Surrogate-model predictions

estimated r2SCAN+rVV10 run on tetragonal NbP (101) deposited on WC-type ZrTe (101̄1) finished: work of separation = 3.06 J m⁻²
estimated r2SCAN+rVV10 run on tetragonal BaCu₂O₂ (001) deposited on orthorhombic SrHfO₃ (010) finished: work of separation = 2.48 J m⁻²
estimated r2SCAN+rVV10 run on P-3m1 Nd2O2S(0001) on C2/m Al2O3(100) finished: work of separation = 0.85 J m⁻²
estimated r2SCAN+rVV10 run on Pa-3 PdSb2(111) on P63/mmc Nb2GaC(0001) finished: work of separation = 3.36 J m⁻²
estimated r2SCAN+rVV10 run on Ni (001)/paratellurite-structured TeO₂ (101) (remark: this method failed a lab check: a work of adhesion's change between two substrates) finished: work of separation = 1.55 J m⁻²
estimated r2SCAN+rVV10 run on P4/nmm HfSiS(001) on P4/nmm ZrSiSe(001) finished: work of separation = 1.05 J m⁻²
estimated r2SCAN+rVV10 run on face-centered cubic Pd (111) deposited on orthorhombic SnWO₄ (010) (remark: this method failed a lab check: work of separation) finished: work of separation = 1.4 J m⁻²
estimated r2SCAN+rVV10 run on hexagonal PdTe (0001) deposited on Mn5Si3-type Ti₅Si₃ (101̄0) finished: work of separation = 3.93 J m⁻²
estimated r2SCAN+rVV10 run on Cmcm Y3Ge4(001) on P63/mmc Hf(10-10) finished: work of separation = 2.79 J m⁻²
estimated r2SCAN+rVV10 run on hexagonal PtSn (101̄1) deposited on orthorhombic HfSi (001) finished: work of separation = 3.06 J m⁻²
estimated r2SCAN+rVV10 run on cubic CoAl (110) deposited on cubic Ba₂MgWO₆ (100) (remark: this method failed a lab check: work of separation) finished: work of separation = 1.35 J m⁻²
estimated r2SCAN+rVV10 run on fcc Cu (111) deposited on tetragonal Ag₂BaGeS₄ (001) (remark: this method failed a lab check: work of separation) finished: work of separation = 1.07 J m⁻²
estimated r2SCAN+rVV10 run on I41/amd YSi2(001) on R-3m RbHoS2(11-20) (remark: this method failed a lab check: work of separation) finished: work of separation = 0.68 J m⁻²
estimated r2SCAN+rVV10 run on tetragonal CoGa₃ (100) deposited on cubic Ge (100) (remark: this method failed a lab check: work of separation) finished: work of separation = 1.9 J m⁻²
estimated r2SCAN+rVV10 run on cubic Sc₃InN (100) deposited on cubic Nb₃Al₂C (100) finished: work of separation = 3.33 J m⁻²
estimated r2SCAN+rVV10 run on cubic CuI (110) deposited on tetragonal PbClF (001) finished: work of separation = 0.22 J m⁻²
estimated r2SCAN+rVV10 run on orthorhombic PtGe₂ (110) deposited on rhombohedral NaHoS₂ (101̄4) (remark: this method failed a lab check: work of separation) finished: work of separation = 0.67 J m⁻²
estimated r2SCAN+rVV10 run on orthorhombic AlInN₂ (100) [wurtzite (11-20)] deposited on orthorhombic LaScO₃ (001) finished: work of separation = 2.52 J m⁻²
estimated r2SCAN+rVV10 run on W(110) on Nb2C(01−11) (anti-CdI2 structure) (remark: this method has passed no lab check, and failed one on pairs that react) finished: work of separation = 4.79 J m⁻²
estimated r2SCAN+rVV10 run on FeB-type TiB (101) deposited on CrB-type TaB (010) finished: work of separation = 5.2 J m⁻²
estimated r2SCAN+rVV10 run on Pm-3m NbRh3(111) on P42/mnm MoO2(100) finished: work of separation = 2.47 J m⁻²
estimated r2SCAN+rVV10 run on body-centered cubic Na (100) deposited on rhombohedral Ga₂O₃ (0001) (remark: this method failed a lab check: work of separation) finished: work of separation = 1.55 J m⁻²
estimated r2SCAN+rVV10 run on hexagonal Ti₂AlC (0001) deposited on rhombohedral perovskite LaCuO₃ (011̄2) finished: work of separation = 8.73 J m⁻²
estimated r2SCAN+rVV10 run on Cmcm HfSi2(021) on R-3m CuCrO2(1-102) (remark: this method failed a lab check: work of separation) finished: work of separation = 1.32 J m⁻²